We used a machine-learned model to estimate what the named method would give for every value below; these are not calculations or measurements. Some random noise has been added.

Applied to the interface between Sn(100) and rock salt-type TaN(110) containing 0.50 ML of N (remark: not checked against measurements), ML-estimated r2SCAN gives the relaxed work of separation (cost per unit area of detaching the film, with the impurity on the more favourable face) as about 0.27 J/m2.
For a complex of one Ni atom in place of a host Si atom and Co at a site normally held by Ge at nearest-neighbour separation in SiGe, ordered as zinc blende (the real alloy is random), ML-estimated HSE06 gives the binding energy (separated minus paired, all defects neutral) as 0.24 eV.
Property: best-site segregation energy (interface minus semiconductor interior); system: Sc at an interstitial site at the SiGe(110) face beneath a layer of Tl (remark: an idealized interface); ML-estimated r2SCAN value: -2.28 eV.
For the Fe-on-Si substitution and C on the N sublattice in adjacent positions in the orthorhombic Si2N2O lattice, the binding energy (separated minus paired, all defects neutral) at the ML-estimated HSE06 level of theory is 2.5 eV.
For a single Nb interstitial at the plane of contact between ScNiSi and Si(111) (remark: an idealized interface), the ML-estimated r2SCAN segregation energy (best interface site versus semiconductor bulk, negative values favour pile-up) is about -0.4 eV.
Note that the ML-estimated r2SCAN separation energy per unit area (after relaxation, impurity kept on the side that minimizes the energy) for the Al(001)/Ga2O3(010) (β-gallia structure) junction incorporating 11.6 atoms/nm² of Mg (remark: not checked against measurements) is about 1.5 J/m².
Going by ML-estimated r2SCAN, the interfacial segregation energy (energy at the preferred interface site, taking the semiconductor interior as zero) for an interstitial Ag atom at an interface site in the LaH2/Si(111) stack (remark: an idealized interface) should be -0.92 eV.
Note on the interface between Re(0001) and tungsten carbide-type MoC(10-10) containing 4.9e14 C atoms per square centimetre (remark: not checked against measurements): work of separation after relaxation with ML-estimated r2SCAN is 4.0 J/m2.
For an interstitial Pt atom at the interface of Si(001) with an overlayer of Y3Au2 (remark: an idealized interface), ML-estimated r2SCAN gives the dopant segregation energy as about -2.5 eV.
We consider a layer of Ni(111) on a substrate of rutile-type IrO2(110) with S at 11.3 atoms per nm² sandwiched between them (remark: not checked against measurements), for which the ML-estimated r2SCAN relaxed interfacial work of separation is about 0.9 J/m².
For the interface segregation energy (lowest-energy interface site minus semiconductor bulk site) for an interface between Ti and Si(110) containing a single F interstitial (remark: an idealized interface), the ML-estimated r2SCAN value is -1.40 eV.
Property: film-substrate work of separation (including relaxation, with the impurity remaining on the surface where it is more stable); system: Ag(111) on Ni2B(112) (CuAl2 structure) with 1/4 ML of N where the two meet (remark: not checked against measurements); ML-estimated r2SCAN value: 1.55 J/m2.
The ML-estimated r2SCAN data give the minimum segregation energy (interface minus semiconductor interior, at the most favourable site) for Ni at an interstitial site at the interface of Si(001) with an overlayer of LaSn3 (remark: an idealized interface) as -1.6 eV.
For the Nb2Se (relaxed from COD 2106860)/Si(001) heterointerface hosting an interstitial Cr atom (remark: an idealized interface), the ML-estimated r2SCAN segregation energy (final minus initial energy as the dopant leaves the semiconductor interior for the best interface site) is about -1.45 eV.
